# Neural-network predictions for possibly hypothetical materials (not first-principles results)

We ran ML-HSE06+SOC on In0.375Al0.625P/GaAs on In0.625Ga0.375P(001) (remark: this method failed a lab check) and found that its conduction band lineup (second layer measured from the first layer) is -0.12 eV.
When a SiGe (Ge fraction 0.5)/GaPSb (Sb fraction 0.4375) heterostructure on Si(110) is calculated with ML-HSE06+SOC (remark: this method failed a lab check), the conduction band lineup (second layer measured from the first layer) is 0.01 eV.
When an InGaSb (In fraction 0.9375)/InAlAs (In fraction 0.8125) heterostructure on InP(110) is calculated with ML-HSE06+SOC (remark: this method failed a lab check), the conduction band lineup (second layer measured from the first layer) is -0.12 eV.
When In0.8125Ga0.1875As0.6875P0.3125/In0.75Ga0.25P on InP(001) is calculated with ML-HSE06+SOC (remark: this method failed a lab check), the conduction band lineup (second layer measured from the first layer) is 0.34 eV.
We ran ML-HSE06+SOC on MgS0.8125Te0.1875/AlAs0.5625Sb0.4375 on AlAs0.875Sb0.125(001) (remark: this method failed a lab check) and found that its conduction band lineup (second layer measured from the first layer) is -0.10 eV.
We ran ML-HSE06+SOC on GaAs0.3125P0.6875/GaP on GaAs(110) (remark: this method failed a lab check) and found that its conduction band lineup (second layer measured from the first layer) is -0.06 eV.
When In0.25Al0.75As/In0.1875Ga0.8125As0.9375Sb0.0625 on In0.875Al0.125P(001) is calculated with ML-HSE06+SOC (remark: this method failed a lab check), the conduction band lineup (second layer measured from the first layer) is -0.69 eV.
We ran ML-HSE06+SOC on a HgZnSe (Hg fraction 0.375)/InAs heterostructure on InP(001) (remark: this method failed a lab check) and found that its conduction band lineup (second layer measured from the first layer) is -0.11 eV.
We ran ML-HSE06+SOC on ZnSe/GaAs0.8125P0.1875 on GaAs(001) (remark: this method failed a lab check) and found that its conduction band lineup (second layer measured from the first layer) is -0.01 eV.
We ran ML-HSE06+SOC on an InGaP (In fraction 0.25)/Si heterostructure on Si0.75Ge0.25(001) (remark: this method failed a lab check) and found that its conduction band lineup (second layer measured from the first layer) is -0.59 eV.
When an AlGaAs (Al fraction 0.625)/In0.125Ga0.875As0.3125Sb0.6875 heterostructure on GaAs(001) is calculated with ML-HSE06+SOC (remark: this method failed a lab check), the conduction band lineup (second layer measured from the first layer) is -0.21 eV.
We ran ML-HSE06+SOC on Zn0.375Cd0.625Se/AlAs on Ga0.375Al0.625Sb(001) (remark: this method failed a lab check) and found that its conduction band lineup (second layer measured from the first layer) is 0.47 eV.
We ran ML-HSE06+SOC on an In0.5625Ga0.4375P0.9375Sb0.0625/In0.375Al0.3125Ga0.3125As heterostructure on AlAs0.875Sb0.125(001) (remark: this method failed a lab check) and found that its conduction band lineup (second layer measured from the first layer) is -0.08 eV.
When a ZnCdSe (Zn fraction 0.25)/AlAsSb (Sb fraction 0.625) heterostructure on InAs(110) is calculated with ML-HSE06+SOC (remark: this method failed a lab check), the conduction band lineup (second layer measured from the first layer) is 1.10 eV.
We ran ML-HSE06+SOC on an InGaAs (In fraction 0.375)/GaAsSb (Sb fraction 0.125) heterostructure on GaAs(110) (remark: this method failed a lab check) and found that its conduction band lineup (second layer measured from the first layer) is 0.25 eV.
We ran ML-HSE06+SOC on Si0.75Ge0.25/Zn0.25Mg0.75S on Si(110) (remark: this method failed a lab check) and found that its conduction band lineup (second layer measured from the first layer) is 0.42 eV.
When Cd0.25Mg0.75S0.625Se0.375/AlAs0.125Sb0.875 on InP(110) is calculated with ML-HSE06+SOC (remark: this method failed a lab check), the conduction band lineup (second layer measured from the first layer) is 0.31 eV.
We ran ML-HSE06+SOC on a GaPSb (Sb fraction 0.625)/AlGaAs (Al fraction 0.3125) heterostructure on GaAs(001) (remark: this method failed a lab check) and found that its conduction band lineup (second layer measured from the first layer) is -0.04 eV.
We ran ML-HSE06+SOC on a SiGe (Ge fraction 0.5625)/SiGe (Ge fraction 0.25) heterostructure on Si(110) (remark: this method failed a lab check) and found that its conduction band lineup (second layer measured from the first layer) is -0.06 eV.
We ran ML-HSE06+SOC on an In0.3125Al0.6875As0.375Sb0.625/AlGaSb (Al fraction 0.375) heterostructure on GaAs0.125Sb0.875(001) (remark: this method failed a lab check) and found that its conduction band lineup (second layer measured from the first layer) is 0.07 eV.
We ran ML-HSE06+SOC on ZnS0.1875Te0.8125/ZnS0.25Se0.75 on GaAs(001) (remark: this method failed a lab check) and found that its conduction band lineup (second layer measured from the first layer) is -0.45 eV.
When an Al0.5Ga0.5As0.3125P0.6875/ZnMgSe (Zn fraction 0.1875) heterostructure on GaAs(001) is calculated with ML-HSE06+SOC (remark: this method failed a lab check), the conduction band lineup (second layer measured from the first layer) is 0.16 eV.
We ran ML-HSE06+SOC on an InAlSb (In fraction 0.25)/Cd0.5Mg0.5S0.5Se0.5 heterostructure on InAs0.375P0.625(001) (remark: this method failed a lab check) and found that its conduction band lineup (second layer measured from the first layer) is -0.60 eV.
We ran ML-HSE06+SOC on an In0.1875Ga0.8125P0.8125Sb0.1875/In0.0625Al0.625Ga0.3125As heterostructure on In0.5625Al0.4375P(001) (remark: this method failed a lab check) and found that its conduction band lineup (second layer measured from the first layer) is 0.07 eV.